A machine-learned model estimated all of the following values to approximate the stated functional; they are not calculations or measurements. Some random noise has been added.

Q: What is the ML-predicted HSE pairing energy (positive = bound) for neutral defects for a Pd–Cu defect pair (Pd_{i}–Cu_{i}) in Ge? A: 0.8 eV.
Method: ML-predicted HSE; property: pairing energy (neutral defects, > 0 is attractive); structure: the (N_Si + Ta_i) complex in zinc-blende Si0.5Ge0.5 (ordered alloy structure); value: about 2.6 eV.
[ML-predicted HSE] The association energy (neutral defects, isolated defects minus complex) for Fe on Ge's site next to interstitial S in zinc-blende SiGe (F-43m, an ordered alloy) is 0.4 eV.
Going by ML-predicted HSE, the E_bind for neutral defects (positive means attraction) for the silver–copper complex (Ag(Ge)–Cu(i)) in diamond-cubic germanium should be 0.91 eV.
The ML-predicted HSE functional places the pairing energy for neutral pair from neutral constituents (energy cost of separating the pair) for a defect pair of interstitial platinum and substitutional antimony in α-Ge at 0.5 eV.
For a system consisting of a single C interstitial trapped by a vacancy decorated with three Bi on adjacent substitutional sites in Si, the ML-predicted HSE interstitial binding energy (relative to the existing neutral cluster and a distant neutral interstitial, positive if bound) is 1.5 eV.
As for a complex of one vacancy and three P on adjoining lattice sites in Si-I with the Na interstitial attached, the trapping energy (energy released when the neutral cluster binds one more neutral interstitial) with ML-predicted HSE comes out at about 3.02 eV.
In the ML-predicted HSE description of Au on Ge's site next to Ca on Si's site in zinc-blende SiGe (F-43m, an ordered alloy), the pairing energy for neutral pair from neutral constituents (positive means attraction) is about 2.2 eV.
Question: For the nitrogen-ruthenium pair (N_Si–Ru_i) in zinc blende SiGe (alloy with ordered site occupancy), what is the association energy (positive = bound) for neutral defects in ML-predicted HSE? Answer: 1.07 eV.
Note that the ML-predicted HSE interstitial binding energy (relative to the existing neutral cluster and a distant neutral interstitial, positive if bound) for a vacancy with two B on neighbouring lattice sites in diamond-cubic germanium after capturing one Au atom in an interstitial position is 4.8 eV.
According to ML-predicted HSE, the association energy (energy cost of separating the pair) for neutral defects for P on Si's site next to interstitial Cu in diamond cubic Si (Fd-3m) equals 0.21 eV.
For the binding energy (positive if they attract) (between neutral defects) of a silver–chromium defect pair (Agᵢ–Cr_{Ge}) in germanium, ML-predicted HSE yields about 1.5 eV.
Evaluating the binding energy (positive if they attract) (between neutral defects) for a pair made of the ruthenium interstitial and a barium substitutional on germanium in zinc-blende SiGe (F-43m, #216, ordered arrangement of the alloy atoms) with ML-predicted HSE gives 2.9 eV.
In ML-predicted HSE, the binding energy of the added interstitial associated with interstitial S held at a monovacancy with three Si substituted in its first shell in diamond-cubic Ge (Fd-3m) (remark: all defects neutral) is 3.4 eV.
Our ML-predicted HSE estimate of the full dissociation energy (cost of separating the cluster into a vacancy and individual dopants, all neutral) for a monovacancy with one Bi and two Ge substituted in its first shell in diamond cubic Si (Fd-3m, No. 227) is 3.3 eV.
Property: E_bind for neutral pair from neutral constituents (positive means attraction); system: a pair made of a hydrogen substitutional on silicon and a zirconium substitutional on silicon in zincblende Si0.5Ge0.5 (compositionally ordered alloy); ML-predicted HSE value: 1.8 eV.
The value we adopt for the ML-predicted HSE binding energy (positive if they attract) (between neutral defects) of the (S$_{Si}$–S$_{Ge}$) defect complex in zinc-blende Si$_{0.5}$Ge$_{0.5}$ (alloy with ordered site occupancy) is 2.6 eV.
Method: ML-predicted HSE; property: vacancy-dopant cluster binding energy (amount by which the neutral cluster lies below all its isolated neutral parts); structure: a complex of one vacancy and two Sb and one Al on adjoining lattice sites in silicon; value: about 4.81 eV.
